Approximate values from a learned model (not calculations)

ML-r2SCAN+rVV10 with HSE06 band edges run on cubic SiGe(110)/hexagonal SrCuAs(10-12) heterointerface finished: valence band lineup (film measured from the substrate) = -0.22 eV
ML-r2SCAN+rVV10 with HSE06 band edges run on P4/mbm RbAlF4(001) on F-43m GaAs(111)B finished: valence band lineup (film measured from the substrate) = -5.38 eV
ML-r2SCAN+rVV10 with HSE06 band edges run on cubic CdF2(110)/eulytite-type Bi4Ge3O12(100) heterointerface finished: valence band lineup (film measured from the substrate) = -1.99 eV
ML-r2SCAN+rVV10 with HSE06 band edges run on monoclinic Ga2O3(100)/cubic GaAs(100) heterointerface finished: valence band lineup (film measured from the substrate) = -3.63 eV
ML-r2SCAN+rVV10 with HSE06 band edges run on rhombohedral Sb2Te3(0001)/cubic NaCl(100) heterointerface finished: valence band lineup (film measured from the substrate) = 2.88 eV
ML-r2SCAN+rVV10 with HSE06 band edges run on Imma Zn2SnO4(100) [spinel (110)] on Fd-3m Ge(110), fit 2 finished: valence band lineup (film measured from the substrate) = -2.69 eV
ML-r2SCAN+rVV10 with HSE06 band edges run on chalcopyrite CaGeN2(110)/monoclinic Ta2O5(100) heterointerface finished: valence band lineup (film measured from the substrate) = 1.91 eV
ML-r2SCAN+rVV10 with HSE06 band edges run on tetragonal Ba2OTe(001)/trigonal La2O3(0001) heterointerface, fit 2 finished: valence band lineup (film measured from the substrate) = 1.71 eV
ML-r2SCAN+rVV10 with HSE06 band edges run on orthorhombic LaYO3(001)/trigonal MgO2H2(0001) heterointerface finished: valence band lineup (film measured from the substrate) = 1.31 eV
ML-r2SCAN+rVV10 with HSE06 band edges run on cubic CaO(100)/monoclinic Cu2GeSe3(010) heterointerface finished: valence band lineup (film measured from the substrate) = -1.98 eV
ML-r2SCAN+rVV10 with HSE06 band edges run on Fm-3m RbCl(100) on Amm2 KNbO3(100) finished: valence band lineup (film measured from the substrate) = -0.89 eV
ML-r2SCAN+rVV10 with HSE06 band edges run on cubic GaSb(110)/tetragonal Cs2HgO2(001) heterointerface finished: valence band lineup (film measured from the substrate) = 0.20 eV